Rough figures, taken from calculations and perturbed at random.

The approximate HSE06 value of the metastable transition level above valence band (0/-1) for Ti(Hf)–Mg(Hf) in monoclinic HfO2 (P2_1/c) is 1.48 eV.
As for Ta(Zr)–C(O) in m-ZrO2, the metastable transition level above valence band (+5/+4) with approximate HSE06 comes out at about 2.91 eV.
Here the metastable transition level above valence band (+4/+3) for Ca(Ga)–C(N) in alpha-GaN (remark: C_N–Ca_Ga(+4) may not be converged) is given by approximate HSE06 as about 0.30 eV.
As for Ge(Al) in α-Al2O3 (remark: some electrons of Ge_Al(-3) may be the host's own), the metastable transition level above valence band (-2/-3) with approximate HSE06 comes out at about 7.9 eV.
For the metastable transition level above valence band (-1/-2) of H(i)–V(La) in A-La2O3, approximate HSE06 yields about 0.43 eV.
The approximate HSE06 result for the metastable transition level above valence band (0/-1) of V(Te)–Na(Cd) in zinc-blende CdTe is 0.85 eV.
For the metastable transition level above valence band (+3/+2) of Si(Hf)–C(O) in polar orthorhombic HfO2 (Pca2_1), approximate HSE06 yields 2.88 eV.
For a system consisting of As on Ge's site next to Sb on Ge's site in rutile GeO2 (P42/mnm), the approximate r2SCAN metastable transition level above valence band (+1/0) is about 2.37 eV.
We report the approximate r2SCAN metastable transition level above valence band (-1/-2) for V(O)–F(O) in o-HfO2 (Pca2_1) as 4.88 eV.
The table lists the approximate r2SCAN metastable transition level above valence band (0/-1) for B on Si's site next to B on Si's site in HfSiO4 (I41/amd) (remark: the host may rearrange around B_Si–B_Si(0)) as 1.36 eV.
Approximate r2SCAN predicts the metastable transition level above valence band (+2/+1) for Ge(Al)–Ge(Al) in wurtzite AlN to be about 3.79 eV.
If approximate r2SCAN is used for V(O)–C(O) in monoclinic Ga2O3, the resulting metastable transition level above valence band (0/-1) is about 2.87 eV.
Result for As on Si's site next to P on C's site in 4H-SiC (P63mc) (remark: As_Si–P_C(0) can rearrange into a lower defect), approximate HSE06 level, metastable transition level above valence band (+1/0): 2.9 eV.
For Al on Si's site next to interstitial H in HfSiO4 (I41/amd), approximate HSE06 gives the metastable transition level above valence band (-1/-2) as 3.86 eV.
